Within ML-r²SCAN, B4W4Mo3 (P1) is found to have a reflectance (650 nm) of 60.7 %.
Within ML-r²SCAN, orthorhombic NaBa3O (sodium barium oxide) (No. 38) is found to have a reflectance (650 nm) of 55.0 %.
Within ML-r²SCAN, Ca7AlInNi3 (Pmmm) is found to have a reflectance (650 nm) of 57.5 %.
Within ML-r²SCAN, Ta2CrMo9Ru2Pt4 (P4/mmm) is found to have a reflectance (650 nm) of 64.4 %.
La3InAu2 (P4/mmm) was studied in ML-r²SCAN, where its reflectance (650 nm) equals 60.2 %.
Within ML-r²SCAN, monoclinic Pu3BeCrSi2B (No. 5) is found to have a reflectance (650 nm) of 51.4 %.
orthorhombic intermetallic Nb3Rh (No. 63) was studied in ML-r²SCAN, where its reflectance (650 nm) equals 69.0 %.
trigonal intermetallic NiCu2Pd6 (No. 164) was studied in ML-r²SCAN, where its reflectance (650 nm) equals 70.1 %.
Within ML-r²SCAN, orthorhombic intermetallic YMg5Ir2 (No. 71) is found to have a reflectance (650 nm) of 63.5 %.
orthorhombic La2Au3Si3 (lanthanum gold silicide) (No. 59) was studied in ML-r²SCAN, where its reflectance (650 nm) equals 48.9 %.
orthorhombic Ru5YSi6 (ruthenium yttrium silicide) (No. 71) was studied in ML-r²SCAN, where its reflectance (650 nm) equals 38.1 %.
CaZr3TaGa7Ag3 (C2/m) was studied in ML-r²SCAN, where its reflectance (650 nm) equals 53.1 %.
tetragonal Ni5GeP (No. 123) was studied in ML-r²SCAN, where its reflectance (650 nm) equals 62.3 %.
Within ML-r²SCAN, orthorhombic intermetallic BaAl2Zn (No. 63) is found to have a reflectance (650 nm) of 53.8 %.
Within ML-r²SCAN, NiMn2Ag (P4/mmm) is found to have a reflectance (650 nm) of 52.8 %.
Within ML-r²SCAN, cubic La8Ti4Zn21Sn3Pt4 (No. 225) is found to have a reflectance (650 nm) of 58.1 %.
tetragonal YPd2GeZr (No. 129) was studied in ML-r²SCAN, where its reflectance (650 nm) equals 49.9 %.
Within ML-r²SCAN, LuPb3 (Pm-3m) is found to have a reflectance (650 nm) of 76.1 %.
Within ML-r²SCAN, Ti8BiSb2 (C2/m) is found to have a reflectance (650 nm) of 53.4 %.
tetragonal La8ZnIrRuRh5 (No. 129) was studied in ML-r²SCAN, where its reflectance (650 nm) equals 53.8 %.
Within ML-r²SCAN, tetragonal Nb2CrAgN (niobium chromium silver nitride) (No. 123) is found to have a reflectance (650 nm) of 54.0 %.
cubic intermetallic Ca4Ni (No. 221) was studied in ML-r²SCAN, where its reflectance (650 nm) equals 69.8 %.
monoclinic Al2Tl2Cu6Ru2O19 (No. 6) was studied in ML-r²SCAN, where its reflectance (650 nm) equals 36.9 %.
Within ML-r²SCAN, tetragonal MgCrN2 (magnesium chromium nitride) (No. 122) is found to have a reflectance (650 nm) of 28.0 %.